Estimates only: a machine-learned model predicted what each named method would give, and no value below is a calculation or measurement. Some random noise has been added.

Estimated binding energy (separated minus paired, all defects neutral) for one Pd atom in an interstitial position and a single Ni atom replacing Ge in adjacent positions in the germanium lattice (surrogate HSE06): 1.5 eV.
Question: For a single N atom replacing Ge in the first coordination shell of Fe at an interstitial site in Ge (Fd-3m), what is the neutral binding energy (referenced to the two isolated neutral defects, positive if pairing is favoured) in surrogate HSE06? Answer: 2.6 eV.
The short answer is that the surrogate HSE06 incremental binding energy (separate cluster and interstitial minus the combined complex, all neutral) for a vacancy whose nearest neighbours include one As in Ge with one Au atom in an interstitial position attached is about 4.31 eV.
As for a pair of adjacent defects in germanium comprising the W interstitial and Be at a site normally held by Ge, the binding energy (separated minus paired, all defects neutral) with surrogate HSE06 comes out at 1.97 eV.
The value we adopt for the surrogate HSE06 capture energy (drop in energy on adding one neutral interstitial to the neutral cluster) of the Li interstitial bound to a dopant-vacancy complex of composition ZnV in silicon is 1.4 eV.
Surrogate HSE06 | Hf on a host lattice site in the first coordination shell of Br occupying one Ge site in Ge (Fd-3m) (remark: all defects neutral) | pairwise binding energy | about 2.5 eV
Entry for silicon containing a single Pt interstitial and substitutional Br on the Si site as nearest neighbours: surrogate HSE06 neutral-pair binding energy (positive when the pair is more stable than its separate neutral parts) = 1.99 eV.
With surrogate HSE06, the pair binding energy for Al on the Si sublattice as a nearest neighbour of Se substituting for Si in SiGe (F-43m) (remark: all defects neutral) is about 1.7 eV.
Estimated defect-pair binding energy (all species neutral, positive for attraction) for a defect pair in silicon with Ta on a host lattice site next to Nb occupying one Si site (surrogate HSE06): 2.4 eV.
Checked the surrogate HSE06 interstitial-to-cluster binding energy for a cluster of one As substituted next to a vacancy in Ge (Fd-3m) after capturing one Fe atom in an interstitial position (remark: all defects neutral) and got 3.37 eV.
